Machine-learning estimates, not calculations

{"formula": "nickel(001)–osmium diboride (210) interface", "xc": "ML-estimated r2SCAN+rVV10", "remark": "this method has passed no lab check, and failed one on pairs that react", "W_sep [J m-2]": 3.9}
{"formula": "ruthenium dioxide (110) (P4₂/mnm)/MgAu(110) (Pm-3m) junction", "xc": "ML-estimated r2SCAN+rVV10", "W_sep [J m-2]": 2.4}
{"formula": "Fm-3m Ir(110) on Fm-3m CoSi2(111)", "xc": "ML-estimated r2SCAN+rVV10", "W_sep [J m-2]": 4.7}
{"formula": "Pnma Cr3C2(001) on I-42m Cu2CdSiTe4(001)", "xc": "ML-estimated r2SCAN+rVV10", "remark": "this method failed a lab check: work of separation", "W_sep [J m-2]": 2.1}
{"formula": "potassium(110)–Ta-terminated tantalum diboride (0001) interface", "xc": "ML-estimated r2SCAN+rVV10", "remark": "this method has passed no lab check, and failed one on pairs that react", "W_sep [J m-2]": 0.9}
{"formula": "zinc telluride (100) (F-43m)/lanthanum aluminate (01-12) (R-3c) junction", "xc": "ML-estimated r2SCAN+rVV10", "W_sep [J m-2]": 0.9}
{"formula": "tricalcium tungstate (001) (P2₁/c)/lanthanum disilicate (001) (P2₁/c) junction", "xc": "ML-estimated r2SCAN+rVV10", "W_sep [J m-2]": 1.2}
{"formula": "PtSb(10-10) (P6₃/mmc)/potassium zinc fluoride (100) (Pm-3m) junction", "xc": "ML-estimated r2SCAN+rVV10", "remark": "this method failed a lab check: work of separation", "W_sep [J m-2]": 0.4}
{"formula": "Pm-3m LuPd(110) on Fm-3m YH2(110)", "xc": "ML-estimated r2SCAN+rVV10", "W_sep [J m-2]": 1.7}
{"formula": "titanium trisulfide (10-1) (P2₁/m)/tribarium silicate (001) (I4/mcm) junction", "xc": "ML-estimated r2SCAN+rVV10", "W_sep [J m-2]": 0.8}
{"formula": "Nb₃Te(100) (Pm-3n)/calcium hydride bromide (001) (P4/nmm) junction", "xc": "ML-estimated r2SCAN+rVV10", "remark": "this method failed a lab check: work of separation", "W_sep [J m-2]": 0.4}
{"formula": "gold(111) (Fm-3m)/V₃B₂(100) (P4/mbm) junction", "xc": "ML-estimated r2SCAN+rVV10", "W_sep [J m-2]": 3.6}
{"formula": "Pm-3m BaMoO3(111) on Pm-3m BaNbO3(100)", "xc": "ML-estimated r2SCAN+rVV10", "W_sep [J m-2]": 2.5}
{"formula": "platinum(001)–N-terminated ε-TaN-type tantalum nitride (11−21) interface", "xc": "ML-estimated r2SCAN+rVV10", "remark": "this method has passed no lab check, and failed one on pairs that react", "W_sep [J m-2]": 3.6}
{"formula": "Ga₂AsP(100) (P-4m2) [zincblende (110)]/rubidium sulfide (110) (Fm-3m) junction", "xc": "ML-estimated r2SCAN+rVV10", "W_sep [J m-2]": 0.7}
{"formula": "P63/mmc Ti3Al(20-21) on P63/mmc Nb2AlC(0001)", "xc": "ML-estimated r2SCAN+rVV10", "W_sep [J m-2]": 4.8}